Surrogate-model predictions

When the complex formed by a substitutional Nb impurity at the Hf site and a substitutional I impurity at the O site in m-hafnium(IV) oxide is calculated with ML-predicted HSE06 hybrid DFT (remark: shallow levels aren't counted), the charge-state transition level (4+/2+) referenced to the VBM is 0.9 eV.
When the complex formed by a substitutional Sb impurity at the C site and a substitutional Cr impurity at the C site in 4H-carborundum in P6$_{3}$mc is calculated with ML-predicted HSE06 hybrid DFT (remark: shallow levels aren't counted), the charge-state transition level (+/0) referenced to the VBM is 2.53 eV.